Estimates, from a fitted model

# ML-estimated forbidden gap [eV]; ML-estimated formation energy [eV atom⁻¹]; ML-estimated relative permittivity; ML-estimated high-frequency dielectric constant; ML-estimated volume per atom [Å³]
GdH2P7O20: 7.31 -2.47 5.6 2.5 12.48
Fe0.01Al0.97P0.99S0.03: 2.34 -0.79 10.2 7.4 20.4
AlBeGeH: 1.06 -0.09 17.5 11 13.70
K9In13O24: 3.30 -1.87 11.1 3.6 14.60
Rb0.3K0.7H: 4.76 -0.29 8.7 2.7 24.3
Ga2Se1.47Te1.53 (No. 216): 1.43 -0.67 11.0 7.6 28.3
LiTa3La4O12: 1.80 -3.37 24.0 5.0 12.96
Cu4Zr3Se14: 0.99 -0.77 18.1 11 22.3
SnCu13Si3S16: 1.80 -0.50 9.8 7.3 17.96
Sr2Mg0.9Cr0.1WO6: 3.11 -2.99 18.9 4.1 12.33
Sr2I0.2Br1.8S: 4.64 -2.46 8.3 3.5 31.5
Sn0.65Ge0.35Se: 0.93 -0.40 27.4 15 25.4
TiLi2SO6: 3.80 -2.38 12.0 3.2 10.82
CdH2 (R-3m): 3.42 0.17 13.7 5.1 12.34
Sr3P2S4O16: 6.51 -2.32 7.9 2.7 13.68
CuZrN2: 1.41 -0.94 28.3 12 11.96
PtS2I6: 1.33 -0.09 7.8 7.4 35.3
Al2O2.82F0.18: 8.36 -3.51 8.6 2.8 9.41
Ba0.5Ag0.25In1.35Te4Ga0.9: 0.97 -0.65 14.8 9 33.9
Ca3Al2S5Cl2 (I4/mmm): 4.01 -2.07 10.2 4.1 23.1
CuGeSe7Bi3: 0.72 -0.33 39.0 14 25.9
Zn5La2Te8: 1.21 -0.92 16.3 10 28.8
Cs2AgBi0.81Sb0.19Br6: 2.14 -1.25 13.3 4.8 36.2
Ca(GaTe2)2: 1.01 -0.81 14.6 9 31.0